ML estimates for materials that may not exist (not simulated directly).

Formula & Space group & System & Method & Remark & Result \\
\hline
Ta6MoFe & I4/mmm & (001) surface & ML-r2SCAN & - & surface energy per unit area 2.95 J m-2 \\
Ga$_4$Mg$_2$La$_3$Ca & No. 38 & - & ML-r2SCAN & - & estimated bandgap 0.00 eV \\
silver antimonate & No. 12 & - & ML-r2SCAN & without LO-TO splitting & maximum zone-center phonon frequency (no LO-TO splitting) 705 cm^-1 \\
LiNiVO4 & P4122 & - & ML-PBEsol+U & without LO-TO splitting & maximum zone-center phonon frequency (no LO-TO splitting) 832 cm^-1 \\
GaPd$_2$Y & No. 62 & neutral V$_\text{Ga}$ center, Ga-rich & ML-r2SCAN & - & E$_f$ 2.12 eV \\
AgBSe$_2$ & No. 2 & - & ML-r2SCAN+rVV10 & - & formation energy per atom -0.13 eV per atom \\
junction between Ga$_{0.875}$In$_{0.125}$As and In$_{0.75}$Al$_{0.25}$As$_{0.0625}$P$_{0.9375}$ on GaAs$_{0.875}$P$_{0.125}$(110) & - & - & ML-HSE06 + spin-orbit coupling & this method failed a lab check & conduction band offset of In$_{0.75}$Al$_{0.25}$As$_{0.0625}$P$_{0.9375}$ with respect to In$_{0.125}$Ga$_{0.875}$As 0.18 eV \\
lead dioxide & No. 136 & vacancy-mediated O self-diffusion, path: the easiest & ML-r2SCAN on a learned potential's paths & - & diffusion barrier 0.85 eV \\
Ir12Si & Im-3 & (211) surface & ML-r2SCAN & - & work function φ 5.27 eV \\
zinc scandium oxide glass (Zn$_{0.67}$Sc$_{0.33}$O$_{1.165}$) & - & - & ML-r2SCAN+rVV10 & a learned potential made the glass & density 4.92 g/cm³ \\
C$_7$H$_7$ClCoN$_2$O$_4$ & No. 15 & - & ML-r2SCAN+rVV10 & - & electron band mass 10.9 m_0 \\
Mo$_3$TlCsO$_{10}$ & No. 2 & (001) surface, from the bulk band edges & ML-r2SCAN & - & ionisation energy 6.56 eV \\
AgLaSrTe$_2$Se & No. 63 & - & ML-r2SCAN+rVV10 & without LO-TO splitting & maximum zone-center phonon frequency (no LO-TO splitting) 164 cm^-1 \\
Ti-Se-Ge glass (19 at.% Se and 10 at.% Ge, balance Ti) & - & - & ML-r2SCAN+rVV10 & a learned potential made the glass & Young's modulus 112 GPa \\
V3Ge on 6H-SiC(0001) & - & - & ML-r2SCAN with HSE06 band edges & this method failed a lab check & Schottky barrier height for electrons 0.68 eV \\
YZn$_2$AgS$_4$ & No. 121 & Sb$_\text{Y}$ center, in the growth that favours it most & ML-r2SCAN with HSE06 band edges & further charges may be stable & formation energy with the Fermi level at midgap 0.65 eV \\